compound, space group, theory, lowest unscreened intraband plasma energy over electric-field directions [eV]
tetragonal AgBa2IrZn6, No. 115, ML-r2SCAN meta-GGA, 2.65
orthorhombic Ga3In3Ni3Pt2Rh3Y3, No. 47, ML-r2SCAN meta-GGA, 2.80